| Crystal | Space group | System | Theory | Remark | Transition level above valence band (+1/0) [eV] |
|---|---|---|---|---|---|
| ordered Ba$_{0.25}$Sr$_{0.75}$O | #65 | Ca on the Sr site | ML-DD-RSH-CAM | further charges may be stable | 1.16 |
| ordered Mg$_{0.5}$Cd$_{0.5}$O | #8 | Al on the Mg site | ML-hybrid DFT (HSE06) | further charges may be stable | 2.37 |